Estimated by a model fitted to DFT

SiGe [F-43m], interstitial Cu atom [-1], ordered zinc-blende; surrogate r2SCAN; long-range migration barrier: 0.81 eV
bixbyite Sc2O3, As substituting O and migrating via a O vacancy, q = +1; ML-estimated r2SCAN; migration barrier: 2.34 eV